Compound & Symmetry & System & Method & Remark & Result \\
\hline
Ca2 Ga6 Ir1 Pd1 & R-3m, no. 166 & - & ML-r²SCAN & - & intensity reflection coefficient at 650 nm 52.9 % \\
Pd6 Ru1 & Cmcm, no. 63 & - & ML-r²SCAN & - & negative ratio of transverse to axial strain 0.346 \\
Cu1 O8 Pa1 Sb2 & I-4m2, no. 119 & - & ML-r2SCAN+U shifted to the HSE06 gap & - & refractive index at 589 nm (E ⊥ c) 2.32 \\
Te3Cr4Ge4 & C2/m & - & ML-r²SCAN & - & avg. Im ε$_{inter}$ for λ from 800 to 2500 nm 20.0 \\
C4H12S2O13Si6 & C2/c & - & ML-r2SCAN+rVV10 & - & predicted volume deformation potential of the minimum direct band gap -0.89 eV \\
Al3 Cu10 Mn5 Pt2 & Amm2, no. 38 & - & ML-r²SCAN & - & spin polarisation at the Fermi level -11 % \\
Li2 O5 Ta1 & C2/c, no. 15 & - & ML-r²SCAN & - & net magnetic moment μ 0.000 Bohr magnetons per atom \\
KYbS2 & P63/mmc & at 300 K & ML-r2SCAN+rVV10 & - & Λ$_{median}$ of heat-carrying phonons 30.7 nm \\
GeC & R3m & Ge vacancy, in the growth that favours it most & ML-r2SCAN with HSE06 band edges & further charges may be stable & defect formation energy at the valence band maximum (q = +1) 5.09 eV \\
Be1 Cl4 Cs2 & P2$_{1}$/m, no. 11 & - & ML-r2SCAN with spin–orbit coupling & - & spin-splitting parameter α of the conduction band 0.0000 eV Å \\
SrLa2Th3In2As2 & P3 & - & ML-r²SCAN & - & Im(ε) at 633 nm 16.9 \\
Al4 La2 Rh3 Zn1 & P-4m2, no. 115 & - & ML-r²SCAN & - & ε$_{2}$^inter(2 eV) 15.0 \\
Cu1 Sc6 Zr1 & P4/mmm, no. 123 & - & ML-r²SCAN & - & single-crystal elastic constant C11 97 GPa \\
Hf1 Ir4 Ru2 Sc1 & R3, no. 146 & - & ML-r²SCAN & - & total DOS at the Fermi energy calculated with SOC 0.84 per eV per atom \\
Ni1 Sc4 Zn3 & P4/mmm, no. 123 & - & ML-r²SCAN & - & ε$_{2}$^inter(0.75 eV) 15.8 \\
C3 Hf2 Th1 & P-3m1, no. 164 & - & ML-r²SCAN & - & single-crystal elastic constant C13 117 GPa \\